Rough figures, taken from calculations and perturbed at random

Within approximate HSE06, N occupying one O site in the first coordination shell of one C atom in place of a host O atom in monoclinic HfO2 (remark: a level of C_O–N_O may be missing) is found to have an association energy for C_O(+3) + N_O(-1) → C_O–N_O(+2) of 3.12 eV.